# Neural-network predictions for real and hypothetical materials

Crystal, Theory, Remark, Result
"In0.3125Ga0.6875As–In0.125Ga0.875As0.75Sb0.25 heterointerface, pseudomorphic on GaAs0.4375P0.5625(001)", ML-HSE06 + SOC, this method failed a lab check, valence band step from In0.125Ga0.875As0.75Sb0.25 to In0.3125Ga0.6875As -0.3 eV
"CdSe–Zn0.4375Mg0.5625S0.9375Te0.0625 heterointerface, pseudomorphic on ZnSe(001)", ML-HSE06 + SOC, this method failed a lab check, valence band step from Zn0.4375Mg0.5625S0.9375Te0.0625 to CdSe 0.7 eV
"Si0.8125Ge0.1875–Si0.78125Ge0.21875 heterointerface, pseudomorphic on Si0.96Ge0.04(110)", ML-HSE06 + SOC, this method failed a lab check, valence band step from Si0.78125Ge0.21875 to Si0.8125Ge0.1875 0.0 eV
"In0.9375Ga0.0625As0.9375Sb0.0625–In0.625Ga0.375As heterointerface, pseudomorphic on In0.5625Al0.4375As0.3125P0.6875(001)", ML-HSE06 + SOC, this method failed a lab check, valence band step from In0.625Ga0.375As to In0.9375Ga0.0625As0.9375Sb0.0625 0.2 eV
AlP/Al0.75Ga0.25As0.875P0.125 on Si0.0625Ge0.9375(110), ML-HSE06 + SOC, this method failed a lab check, valence band step from Al0.75Ga0.25As0.875P0.125 to AlP -0.5 eV
"Al0.375Ga0.625As–In0.1875Al0.8125As0.3125P0.6875 heterointerface, pseudomorphic on In0.3125Al0.6875P(001)", ML-HSE06 + SOC, this method failed a lab check, valence band step from In0.1875Al0.8125As0.3125P0.6875 to Al0.375Ga0.625As 0.6 eV
In0.625Ga0.375As0.9375P0.0625/In0.875Ga0.125As0.6875P0.3125 on InP(001), ML-HSE06 + SOC, this method failed a lab check, valence band step from In0.875Ga0.125As0.6875P0.3125 to In0.625Ga0.375As0.9375P0.0625 0.1 eV
"Zn0.4375Mg0.5625S0.0625Se0.9375–AlP heterointerface, pseudomorphic on Al0.8125Ga0.1875P(110)", ML-HSE06 + SOC, this method failed a lab check, valence band step from AlP to Zn0.4375Mg0.5625S0.0625Se0.9375 -0.3 eV
InSb/Al0.6875Ga0.3125As0.4375Sb0.5625 on In0.75Al0.25As(001), ML-HSE06 + SOC, this method failed a lab check, valence band step from Al0.6875Ga0.3125As0.4375Sb0.5625 to InSb 0.9 eV
Al0.0625Ga0.9375As/In0.375Al0.625As on GaAs(001), ML-HSE06 + SOC, this method failed a lab check, valence band step from In0.375Al0.625As to Al0.0625Ga0.9375As 0.2 eV
"In0.0625Al0.625Ga0.3125Sb–In0.5625Al0.4375As0.625P0.375 heterointerface, pseudomorphic on In0.5Al0.5As(001)", ML-HSE06 + SOC, this method failed a lab check, valence band step from In0.5625Al0.4375As0.625P0.375 to In0.0625Al0.625Ga0.3125Sb 1.0 eV
"Al0.6875Ga0.3125As0.75Sb0.25–In0.625Ga0.375P heterointerface, pseudomorphic on InP(001)", ML-HSE06 + SOC, this method failed a lab check, valence band step from In0.625Ga0.375P to Al0.6875Ga0.3125As0.75Sb0.25 0.3 eV
Zn0.4375Cd0.5625Se/Al0.4375Ga0.5625As on AlP(001), ML-HSE06 + SOC, this method failed a lab check, valence band step from Al0.4375Ga0.5625As to Zn0.4375Cd0.5625Se -0.6 eV
"Zn0.375Cd0.625Se–AlSb heterointerface, pseudomorphic on InP(001)", ML-HSE06 + SOC, this method failed a lab check, valence band step from AlSb to Zn0.375Cd0.625Se -1.4 eV
"In0.125Ga0.875As–Al0.4375Ga0.5625As0.9375Sb0.0625 heterointerface, pseudomorphic on GaAs(110)", ML-HSE06 + SOC, this method failed a lab check, valence band step from Al0.4375Ga0.5625As0.9375Sb0.0625 to In0.125Ga0.875As 0.2 eV
In0.0625Al0.9375P/Si0.75Ge0.25 on GaAs(110), ML-HSE06 + SOC, this method failed a lab check, valence band step from Si0.75Ge0.25 to In0.0625Al0.9375P -1.0 eV
Al0.4375Ga0.5625Sb/MgSe on In0.375Ga0.625As(001), ML-HSE06 + SOC, this method failed a lab check, valence band step from MgSe to Al0.4375Ga0.5625Sb 2.5 eV
"GaAs–In0.25Al0.75P heterointerface, pseudomorphic on GaP0.6875Sb0.3125(001)", ML-HSE06 + SOC, this method failed a lab check, valence band step from In0.25Al0.75P to GaAs 0.8 eV
"In0.0625Ga0.9375As–ZnS heterointerface, pseudomorphic on GaP(001)", ML-HSE06 + SOC, this method failed a lab check, valence band step from ZnS to In0.0625Ga0.9375As 1.8 eV
"Si0.8125Ge0.1875–Si0.03125Ge0.96875 heterointerface, pseudomorphic on GaAs(001)", ML-HSE06 + SOC, this method failed a lab check, valence band step from Si0.03125Ge0.96875 to Si0.8125Ge0.1875 -0.5 eV
"Si0.75Ge0.21875Sn0.03125–Si0.59375Ge0.40625 heterointerface, pseudomorphic on GaAs(110)", ML-HSE06 + SOC, this method failed a lab check, valence band step from Si0.59375Ge0.40625 to Si0.75Ge0.21875Sn0.03125 -0.1 eV
"In0.4375Ga0.5625As0.5P0.5–Al0.3125Ga0.6875As0.75Sb0.25 heterointerface, pseudomorphic on GaSb(110)", ML-HSE06 + SOC, this method failed a lab check, valence band step from Al0.3125Ga0.6875As0.75Sb0.25 to In0.4375Ga0.5625As0.5P0.5 -0.2 eV
Zn0.5Mg0.5S0.0625Se0.9375/Ge on Ge(110), ML-HSE06 + SOC, this method failed a lab check, valence band step from Ge to Zn0.5Mg0.5S0.0625Se0.9375 -2.0 eV
"GaAs0.75Sb0.25–In0.125Ga0.875P0.625Sb0.375 heterointerface, pseudomorphic on InP(001)", ML-HSE06 + SOC, this method failed a lab check, valence band step from In0.125Ga0.875P0.625Sb0.375 to GaAs0.75Sb0.25 0.0 eV